ML estimates for known or invented materials (not first-principles results).

We ran ML-HSE on AlBiSbAuO$_{7}$ [No. 162] and found that its refractive index n is 2.23. When LaLuMnSiO$_{6}$ [No. 146] (300 K) is calculated with ML-r2SCAN+U, the phonon thermal conductivity κ$_{ph}$ in grains of size 100 nm is 2.52 W/(m K). When Ba3SrPdBi2 [Immm] is calculated with ML-r2SCAN+rVV10 shifted to the HSE06 gap, the direct absorption onset at α = 10 μm⁻¹ is 1.24 eV. We ran ML-r²SCAN on CoIrAl$_{2}$ [No. 123] and found that its binding energy per atom relative to free atoms (SOC included) is 5.38 eV atom⁻¹.